Output of a DFT surrogate for known or invented materials:

At the ML-HSE06 level, $\mathrm{Sb_{Ge}}$ in CaGe$_{2}$O$_{5}$ in P-1, #2 (remark: further charges may be stable) shows a (0/-) acceptor level above the valence band of 4.1 eV.
According to ML-r2SCAN with HSE06 band edges, $\mathrm{N_{O}}$ in CsIO$_{4}$ in I4$_{1}$/a, #88 (remark: further charges may be stable) has a (0/-) acceptor level above the valence band of 3.2 eV.
At the ML-r2SCAN with HSE06 band edges level, $\mathrm{N_{P}}$ in Ca$_{3}$Si$_{8}$P$_{14}$ in P2$_{1}$/c, #14 (remark: further charges may be stable) shows a (0/-) acceptor level above the valence band of 1.5 eV.
According to ML-r2SCAN+rVV10 with HSE06 band edges, a S-site vacancy in Ce8Th3US24 in Immm (remark: further charges may be stable) has a (0/-) acceptor level above the valence band of 1.3 eV.
According to ML-HSE06, $\mathrm{v_{Ba}}$ in Ba$_{2}$Si in Pnma, #62 (remark: further charges may be stable) has a (0/-) acceptor level above the valence band of 0.0 eV.
According to ML-HSE06, $\mathrm{Te_{Sb}}$ in half-Heusler ZrRhSb (remark: further charges may be stable) has a (0/-) acceptor level above the valence band of 1.6 eV.
According to ML-r2SCAN with HSE06 band edges, V vacancy in ScV3O9 in P21/m (remark: further charges may be stable) has a (0/-) acceptor level above the valence band of 2.0 eV.
At the ML-r2SCAN with HSE06 band edges level, $\mathrm{S_{F}}$ in Ruddlesden-Popper K$_{3}$Zn$_{2}$F$_{7}$ (remark: further charges may be stable) shows a (0/-) acceptor level above the valence band of 3.3 eV.
According to ML-r2SCAN with HSE06 band edges, $\mathrm{Rb_{Fe}}$ in FeAg$_{2}$Se$_{2}$ in Pnma, #62 (remark: further charges may be stable) has a (0/-) acceptor level above the valence band of 0.5 eV.
According to ML-HSE06, $\mathrm{H_{i}}$ in Ag$_{3}$SbSe$_{2}$S$_{2}$ in C2, #5 (remark: further charges may be stable) has a (0/-) acceptor level above the valence band of 1.0 eV.
At the ML-r2SCAN+rVV10 with HSE06 band edges level, Nb on Zr's site in ZrS2 in P-3m1 (remark: further charges may be stable) shows a (0/-) acceptor level above the valence band of 1.4 eV.
According to ML-DD-RSH-CAM, $\mathrm{I_{Se}}$ in OsSb$_{2}$Se in P2$_{1}$/c, #14 (remark: further charges may be stable) has a (0/-) acceptor level above the valence band of 0.7 eV.
At the ML-r2SCAN with HSE06 band edges level, $\mathrm{Co_{N}}$ in Zr$_{7}$O$_{11}$N$_{2}$ in P1, #1 (remark: further charges may be stable) shows a (0/-) acceptor level above the valence band of 3.1 eV.
According to ML-r2SCAN with HSE06 band edges, $\mathrm{Mg_{In}}$ in orthorhombic perovskite PrInO$_{3}$ (remark: further charges may be stable; 4f levels left out) has a (0/-) acceptor level above the valence band of 0.6 eV.
At the ML-DD-RSH-CAM level, $\mathrm{Gd_{Sc}}$ in Gd$_{3}$ScO$_{6}$ in Ia-3, #206 (remark: further charges may be stable) shows a (0/-) acceptor level above the valence band of 5.8 eV.
At the ML-r2SCAN with HSE06 band edges level, $\mathrm{Mg_{Ca}}$ in orthorhombic KCaF$_{3}$ in Pnma, #62 (remark: further charges may be stable) shows a (0/-) acceptor level above the valence band of 8.8 eV.